Calculated results with some random noise added

At the approximate HSE06 hybrid DFT level, S on O's site next to interstitial K in α-quartz SiO2 (P3221) (remark: S_O–K_i(+1) is lower with its parts further apart; the host may rearrange around S_O–K_i(-1)) shows a transition level ε(+/-) measured from the VBM of 6.7 eV. At the approximate HSE06 hybrid DFT level, the zinc-calcium pair (Zn_Ga–Ca_Ga) in β-Ga2O3 shows a transition level ε(0/-) measured from the VBM of 1.29 eV. At the approximate HSE06 hybrid DFT level, Zr on Hf's site next to a vacancy of Hf in monoclinic HfO2 (P21/c) (remark: the host may rearrange around Zr_Hf–v_Hf(0); the host may rearrange around Zr_Hf–v_Hf(-1)) shows a transition level ε(0/-) measured from the VBM of 1.77 eV. According to approximate HSE06 hybrid DFT, Ge on Si's site next to interstitial Cl in diamond cubic Si (Fd-3m) (remark: at or just beyond a band edge in HSE06) has a transition level ε(0/-) measured from the VBM of 1.54 eV.